{"formula": "Y7Ti6Sn5Pb21", "sg": "I4/mmm, no. 139", "xc": "ML-r2SCAN", "Debye velocity [km/s]": 2.03}
{"formula": "Sr2NiRhZn4", "sg": "Amm2, no. 38", "xc": "ML-r2SCAN", "Debye velocity [km/s]": 2.26}